Estimated by a model fitted to DFT

Cmcm BaPd(010) on Pnma Cd2GeAs4(001) by surrogate r2SCAN+rVV10 (remark: this method failed a lab check: work of separation) => separation work 0.9 J m⁻²
P-6m2 ZrTe(11-20) on P42/mnm IrO2(110) by surrogate r2SCAN+rVV10 => separation work 3.7 J m⁻²
cubic TmAu(110)/tetragonal FePt(001) interface by surrogate r2SCAN+rVV10 => separation work 3.6 J m⁻²
P4/nmm ThOSe(001) on I-42d ZnSiAs2(100) by surrogate r2SCAN+rVV10 => separation work 0.4 J m⁻²
I4/mmm Pt2Si(112) on I-42d CuInSe2(110) by surrogate r2SCAN+rVV10 (remark: this method failed a lab check: work of separation) => separation work 1.4 J m⁻²
Pm-3m TiRe(100) on Fm-3m Li3Sb(100) by surrogate r2SCAN+rVV10 (remark: this method failed a lab check: work of separation) => separation work 2.3 J m⁻²
monoclinic GdNbO$_{4}$(110)/trigonal ZrS$_{2}$(0001) interface by surrogate r2SCAN+rVV10 => separation work 0.5 J m⁻²
P-3m1 SrMg2Sb2(10-11) on P42/mnm ZnF2(101) by surrogate r2SCAN+rVV10 => separation work 0.9 J m⁻²
hexagonal Ti(0001)/rhombohedral Pt$_{3}$Te$_{4}$(0001) interface by surrogate r2SCAN+rVV10 => separation work 2.4 J m⁻²
tetragonal Sn(110)/orthorhombic LaYO$_{3}$(001) interface by surrogate r2SCAN+rVV10 (remark: this method failed a lab check: work of separation) => separation work 1 J m⁻²
hexagonal NbN(10$\bar{1}$0)/cubic Li$_{2}$Se(110) interface by surrogate r2SCAN+rVV10 (remark: this method failed a lab check: work of separation) => separation work 0.7 J m⁻²
hexagonal Ru(10$\bar{1}$0)/tetragonal Ca$_{4}$As$_{2}$O(101) interface by surrogate r2SCAN+rVV10 (remark: this method failed a lab check: work of separation) => separation work 2.4 J m⁻²
orthorhombic BaTiO$_{3}$(100)/orthorhombic Sr$_{2}$Nb$_{2}$O$_{7}$(010) interface by surrogate r2SCAN+rVV10 => separation work 1.2 J m⁻²
tetragonal Hf$_{2}$Si(211)/orthorhombic KNbO$_{3}$(100) interface by surrogate r2SCAN+rVV10 (remark: this method failed a lab check: work of separation) => separation work 0.6 J m⁻²
Pm-3m Ti3AlN(110) on I41/amd Sn(100) by surrogate r2SCAN+rVV10 => separation work 3.2 J m⁻²
TiSi$_{2}$(010) [Cmcm]/cubic Ca$_{3}$BiN(100) interface by surrogate r2SCAN+rVV10 (remark: this method failed a lab check: work of separation) => separation work 1.8 J m⁻²